Calculated results with some random noise added

approximate HSE06 gives a vacancy on the oxygen site paired with the silicon vacancy in zircon, ZrSiO4 (remark: the host may rearrange around v_O–v_Si(+1); v_O–v_Si can rearrange into a lower defect; the host may rearrange around v_Si(-1); v_Si can rearrange into a lower defect) a binding energy (positive if they attract) (v_O(+2) + v_Si(-1) → v_O–v_Si(+1)) of 3.8 eV.

approximate HSE06 gives the nearest-neighbour configuration of H at an interstitial site and an extra H atom between lattice sites in θ-Al2O3 a binding energy (positive if they attract) (H_i(-1) + H_i(-1) → H_i–H_i(-2)) of -0.03 eV.

approximate HSE06 gives the +1 state of In atom at an interstitial site in SiGe (ordered zinc-blende) (remark: In r2SCAN the search met a form with two or more host atoms on other elements' sites, 1.3 eV under the path's top) a hopping barrier for long-range diffusion (in all three dimensions) of 2.25 eV.

approximate r2SCAN predicts that O on S moving with a neighbouring V_S with charge 0 in bulk 2H-MoS2 (remark: At the highest saddle the closed shell isn't the lowest electronic state; If the spin changes on the way, to 2 unpaired electrons, the barrier in r2SCAN could be as low as 2.74 eV; If the spin changes on the way, to 2 unpaired electrons, the barrier in HSE06 could be as low as 2.54 eV) has a migration barrier (within the (0 0 1) plane) of 3.06 eV.

approximate HSE06 gives mobile interstitial W in the +3 charge state in SnO2 (P42/mnm) (rutile, unpaired electrons: 1) (remark: r2SCAN's barrier changed by +0.36 eV from the smaller supercell to the larger, so it may not be converged in the cell's size; In r2SCAN, at the lowest form, a mostly filled level lies 0.40 eV above the host's conduction edge, so with that method's gap the defect may not hold this charge there) a hopping barrier for long-range diffusion (within the (0 0 1) plane) of 1.64 eV.

approximate HSE06 gives the O_i defect paired with an interstitial O atom at nearest-neighbour distance in monoclinic HfO2 (remark: O_i–O_i(0) is lower with its parts further apart) a neutral binding energy of -0.16 eV.

approximate HSE06 gives the F-on-O substitution and one F atom in place of a host O atom on neighbouring sites in α-quartz SiO2 (remark: the host may rearrange around F_O(0)) a binding energy (positive if they attract) (between neutral defects) of 3.69 eV.

approximate HSE06 predicts that a La_Hf substitution next to Y on the Hf site in Hf0.5Zr0.5O2 in hafnia's polar orthorhombic form, with Hf and Zr in alternate (001) planes has a transition level above valence band (0/-2) of 1.08 eV.